1. Mg$_{2}$CuPt (space group Fm$\bar{3}$m, cubic): ML-r²SCAN Im ε$_{inter}$ at ħω = 2 eV 10
2. ZnGa$_{26}$N$_{27}$ (space group F$\bar{4}$3m, cubic): ML-r²SCAN Im ε$_{inter}$ at ħω = 2 eV 0.26
3. MoCoPd2 (space group I-4m2): ML-r²SCAN Im ε$_{inter}$ at ħω = 2 eV 39
4. La$_{3}$Mg$_{2}$Ag$_{3}$Sn (space group Amm2, orthorhombic): ML-r²SCAN Im ε$_{inter}$ at ħω = 2 eV 18
5. LaPd$_{2}$ZnAl (space group I$\bar{4}$m2, tetragonal): ML-r²SCAN Im ε$_{inter}$ at ħω = 2 eV 10
6. La$_{3}$B$_{7}$Cu$_{4}$ (space group C2/m, monoclinic): ML-r²SCAN Im ε$_{inter}$ at ħω = 2 eV 16
7. Sr$_{2}$Ta$_{5}$SbW$_{11}$O$_{3}$ (space group P$\bar{6}$m2, hexagonal): ML-r²SCAN Im ε$_{inter}$ at ħω = 2 eV 18
8. CaCoBi (space group F$\bar{4}$3m, cubic): ML-r²SCAN Im ε$_{inter}$ at ħω = 2 eV 12
9. Nb$_{12}$Pd$_{3}$In (space group Pmmm, orthorhombic): ML-r²SCAN Im ε$_{inter}$ at ħω = 2 eV 32
10. CaV$_{7}$Ir$_{8}$ (space group Pc, monoclinic): ML-r²SCAN Im ε$_{inter}$ at ħω = 2 eV 36
11. Zr$_{6}$InIr (space group Pm$\bar{3}$, cubic): ML-r²SCAN Im ε$_{inter}$ at ħω = 2 eV 24
12. MnFe$_{2}$Mo$_{3}$Rh$_{18}$ (space group Fmm2, orthorhombic): ML-r²SCAN Im ε$_{inter}$ at ħω = 2 eV 45
13. Nb14MoGa (space group P4/mmm): ML-r²SCAN Im ε$_{inter}$ at ħω = 2 eV 23
14. Ti$_{3}$Ge$_{2}$Ru$_{8}$Au$_{3}$ (space group Amm2, orthorhombic): ML-r²SCAN Im ε$_{inter}$ at ħω = 2 eV 34
15. Y$_{4}$PdGa$_{12}$ (space group Im$\bar{3}$m, cubic): ML-r²SCAN Im ε$_{inter}$ at ħω = 2 eV 28
16. CaTa$_{2}$Ru$_{3}$ (space group P$\bar{3}$m1, trigonal): ML-r²SCAN Im ε$_{inter}$ at ħω = 2 eV 25
17. Ni₄TbGe₂ (space group P4₂/mnm): ML-r²SCAN Im ε$_{inter}$ at ħω = 2 eV 16
18. Ba$_{2}$Zn$_{4}$SnAs$_{3}$ (space group P$\bar{4}$m2, tetragonal): ML-r²SCAN Im ε$_{inter}$ at ħω = 2 eV 13
19. Sm2TaTi3FeSn2Ge6 (space group P3m1): ML-r²SCAN Im ε$_{inter}$ at ħω = 2 eV 20
20. CoPdGe$_{2}$ (space group Pmc2$_{1}$, orthorhombic): ML-r²SCAN Im ε$_{inter}$ at ħω = 2 eV 24
21. Pr$_{2}$MgPd$_{2}$ (space group P4/mbm, tetragonal): ML-r²SCAN Im ε$_{inter}$ at ħω = 2 eV 14
22. BaMg$_{2}$Ti$_{4}$ (space group I4/mcm, tetragonal): ML-r²SCAN Im ε$_{inter}$ at ħω = 2 eV 20
23. MgPd$_{2}$In$_{3}$ (space group P$\bar{4}$m2, tetragonal): ML-r²SCAN Im ε$_{inter}$ at ħω = 2 eV 13
24. FeRh$_{2}$Cd (space group P4/mmm, tetragonal): ML-r²SCAN Im ε$_{inter}$ at ħω = 2 eV 31
25. LaY$_{2}$Zn$_{5}$Ir$_{2}$Pt$_{4}$Rh$_{3}$ (space group Pmm2, orthorhombic): ML-r²SCAN Im ε$_{inter}$ at ħω = 2 eV 22
26. CaHf$_{2}$As (space group R$\bar{3}$m, rhombohedral): ML-r²SCAN Im ε$_{inter}$ at ħω = 2 eV 14
27. LaEuFrH6 (space group F-43m): ML-r²SCAN Im ε$_{inter}$ at ħω = 2 eV 1.2
28. Nb3Au4Zn2Ga2 (space group P-3m1): ML-r²SCAN Im ε$_{inter}$ at ħω = 2 eV 22
29. CaAuIn (space group Imm2, orthorhombic): ML-r²SCAN Im ε$_{inter}$ at ħω = 2 eV 19
30. CaLaZn$_{2}$Al$_{4}$ (space group Amm2, orthorhombic): ML-r²SCAN Im ε$_{inter}$ at ħω = 2 eV 28
31. TiZnSb$_{2}$ (space group P4/nmm, tetragonal): ML-r²SCAN Im ε$_{inter}$ at ħω = 2 eV 24
32. Al$_{8}$Fe$_{4}$NiAg$_{16}$Pd$_{3}$ (space group Pbam, orthorhombic): ML-r²SCAN Im ε$_{inter}$ at ħω = 2 eV 15